Machine-learning estimates for possibly hypothetical materials (not simulated directly).

cubic scandium oxide in Ia3̄, scandium vacancy hopping, ion charge: 3, path: the easiest / ML-HSE06 on a learned potential's paths / migration barrier 2.27 eV
(110) orthorhombic Ba₅Ta₂O₁₀ surface in Ama2 / ML-r²SCAN+U / ionization energy 4.21 eV
AuTaO4 in P21/m, (120) surface, from the bulk band edges / ML-HSE06 hybrid DFT / ionization energy 8.34 eV
NbPd₃ on top of 4H-SiC(0001) / ML-r²SCAN with HSE06 band edges (remark: this method failed a lab check) / electron barrier 1.64 eV